A fitted model's guesses for known or invented materials

| formula | theory | remark | result |
|---|---|---|---|
| a-Se-Zr-S (35 at.% Zr and 14 at.% S, balance Se) | ML-r²SCAN+rVV10 | a learned potential made the glass | density (d) 5.08 g/cm3 |
| cubic ScPt(110)/rhombohedral BaTiF₆(112̄0) | ML-r²SCAN+rVV10 with HSE06 band edges | this method failed a lab check | n-type SBH 0.47 eV |